# Approximate values from a learned model for materials that may not exist (not simulated directly)

formula & space group & system & theory & remark & result \\
\hline
P42/mnm IrO2(100) on I-42d CuGaSe2(110) & - & - & ML-r2SCAN+rVV10 & this method failed a lab check & W$_{sep}$ 1.39 J/m2 \\
tin copper oxide SnCu$_{2}$O$_{4}$ & P4/mnc, tetragonal & - & ML-r2SCAN+U & - & formation enthalpy -1.15 eV/atom \\
Zr15V9Si3Ge13 & R-3 & - & ML-r2SCAN meta-GGA & - & intraband plasma frequency 1.55 eV \\
barium molybdenum nitride Ba$_{5}$Mo$_{2}$N$_{7}$ & P$\bar{1}$, triclinic & - & ML-HSE06 hybrid DFT & - & predicted VBM–CBM gap 1.70 eV \\
Mg-Si-Ti-O-N glass (cation ratio Mg:Si:Ti = 47:31:22, N/(N+O) = 0.3) & - & - & ML-r2SCAN meta-GGA & a learned potential made the glass & predicted E$_{g}$ (with band tails) 2.44 eV \\
KGaSi$_{3}$O$_{8}$ feldspar & P$\bar{1}$, triclinic & - & ML-r2SCAN meta-GGA & - & average electron effective mass 0.51 m_e \\
monolayer PdS2 on TaN(110) & - & - & ML-r2SCAN+rVV10 & - & energy per unit area to separate the interface into unrelaxed slabs 4.81 J/m2 \\
brownmillerite Ba$_{2}$In$_{2}$O$_{5}$(100)/hexagonal MoTe$_{2}$(0001), coincidence cell 2 & - & - & ML-r2SCAN+rVV10 with HSE06 band edges & - & barrier height for holes going from Ba$_{2}$In$_{2}$O$_{5}$ to MoTe$_{2}$ -0.06 eV \\
PtTe on 3C-SiC(110) & - & - & ML-r2SCAN with HSE06 band edges & this method failed a lab check & n-type barrier height 0.57 eV \\
Na$_{2}$InGaSn$_{4}$ intermetallic & I$\bar{4}$2d, tetragonal & (110) surface plane & ML-r2SCAN meta-GGA & - & VBM depth below vacuum 3.89 eV \\
AgMg(110) bonded to TaC(001) & - & - & ML-r2SCAN+rVV10 & this method failed a lab check & W$_{sep}$ 1.65 J/m2 \\
film of orthorhombic VB(111) on triclinic In$_{4}$Sn$_{3}$O$_{12}$(001) & - & - & ML-r2SCAN+rVV10 & this method failed a lab check & W$_{sep}$ 2.58 J/m2 \\
Sn3ZrO8 & P-1 & neutral Zr vacancy, Zr-rich & ML-r2SCAN meta-GGA & - & defect formation energy 16.41 eV \\
yttrium magnesium manganese oxide Y$_{2}$MgMnO$_{6}$ & P2$_{1}$/c, monoclinic & - & ML-r2SCAN+U & - & average electron effective mass 3.5 m_e \\
RuGe & Pm-3m & neutral Ru vacancy, Ru-rich & ML-r2SCAN meta-GGA & - & defect formation energy 0.28 eV \\
YCu8Ga7O16 & C2/m & - & ML-HSE06 hybrid DFT & - & predicted VBM–CBM gap 2.47 eV \\